tetragonal Rb$_5$MnZrNbO$_5$F$_6$ (#113) by ML-PBEsol+U => ε$_{inf}$ 3.19
cubic CdZn$_3$Se$_4$ (#215), Li$_{Zn}$ defect by ML-r²SCAN with HSE06 band edges (remark: further charges may be stable) => trap level E$_t$ − E$_v$ (0/-1) 0.12 eV